Estimated by a model fitted to DFT

## Pnma ZrGe(010) on an I4/mcm Mo5Si3(101) substrate
surrogate r2SCAN+rVV10 results
ideal work of separation (W_sep): 3.2 J/m2

## Pmmn Ag3Sn(021) on Pnnm Pd2B(010)
surrogate r2SCAN+rVV10 results
ideal work of separation (W_sep): 2.6 J/m2

## Mg(0001) on NbO(110) (niobium monoxide structure)
surrogate r2SCAN+rVV10 results
remark: this method has passed no lab check, and failed one on pairs that react
separation work: 2 J/m2

## P6/mmm ScB2(10-11) on a P-6m2 NbN(10-11) substrate
surrogate r2SCAN+rVV10 results
ideal work of separation (W_sep): 3 J/m2

## Ga(010)/LiGaO2(100) stack
surrogate r2SCAN+rVV10 results
remark: this method failed a lab check: a work of adhesion's change between two substrates
separation work: 1.7 J/m2

## Imm2 Cu2GeTe3(010) on a C2/m Nb6C5(110) substrate
surrogate r2SCAN+rVV10 results
ideal work of separation (W_sep): 2 J/m2

## P6/mmm TaB2(10-11) on Fm-3m CoSi2(110)
surrogate r2SCAN+rVV10 results
ideal work of separation (W_sep): 3.2 J/m2

## Pm-3m TmAu(100) on a Pm-3m SmRh(100) substrate
surrogate r2SCAN+rVV10 results
ideal work of separation (W_sep): 4.2 J/m2

## Pnma Ir2Si(100) on a Cmcm HfGe2(010) substrate
surrogate r2SCAN+rVV10 results
ideal work of separation (W_sep): 4.8 J/m2

## P6_3/mmc LaSeF(10-10) on a R-3m CuAlO2(01-12) substrate
surrogate r2SCAN+rVV10 results
ideal work of separation (W_sep): 0.6 J/m2

## I4/mmm NbGa3(001) on a P6_3/mmc Sr(0001) substrate
surrogate r2SCAN+rVV10 results
ideal work of separation (W_sep): 1.9 J/m2

## Fd-3m YPt2(100) on R-3m MoB2(10-14)
surrogate r2SCAN+rVV10 results
ideal work of separation (W_sep): 3 J/m2

## Pm-3m PrHg(111) on an I4/mmm MoSi2(110) substrate
surrogate r2SCAN+rVV10 results
ideal work of separation (W_sep): 2.4 J/m2

## Pnma Ni2Si(100) on Pnma PdSi(011)
surrogate r2SCAN+rVV10 results
ideal work of separation (W_sep): 3.2 J/m2

## P63/mmc Cr2AlC(0001) on I4/mcm Mo5Si3(110)
surrogate r2SCAN+rVV10 results
ideal work of separation (W_sep): 5.3 J/m2

## Pm-3m TmTl(110) on a Pnma PtSi(011) substrate
surrogate r2SCAN+rVV10 results
ideal work of separation (W_sep): 2.5 J/m2

## Pm-3m BaSnO3(100) on an Im-3 IrP3(100) substrate
surrogate r2SCAN+rVV10 results
ideal work of separation (W_sep): 1.4 J/m2

## Fm-3m TaN(100) on an I-42m Cu2CdSnTe4(001) substrate
surrogate r2SCAN+rVV10 results
remark: this method failed a lab check: work of separation
ideal work of separation (W_sep): 1.2 J/m2

## P63/mmc V2GaC(10-10) on F-43m NiMnSb(110)
surrogate r2SCAN+rVV10 results
ideal work of separation (W_sep): 1.8 J/m2

## Fe(110)/V-terminated SrVO3(001) stack
surrogate r2SCAN+rVV10 results
remark: this method has passed no lab check, and failed one on pairs that react
separation work: 2.4 J/m2

## Pm-3m Sr3SnO(110) on Pbca HfO2(011)
surrogate r2SCAN+rVV10 results
remark: this method failed a lab check: work of separation
ideal work of separation (W_sep): 1.4 J/m2

## P6/mmm ThIr5(10-10) on a Fd-3m SrPd2(100) substrate
surrogate r2SCAN+rVV10 results
ideal work of separation (W_sep): 2.9 J/m2

## Sn(100)/Ta-terminated tungsten carbide-structured TaN(10−11) stack
surrogate r2SCAN+rVV10 results
remark: this method has passed no lab check, and failed one on pairs that react
separation work: 3 J/m2

## P4/nmm BaHCl(001) on an I4/mmm Ba2ZrO4(001) substrate
surrogate r2SCAN+rVV10 results
ideal work of separation (W_sep): 0.4 J/m2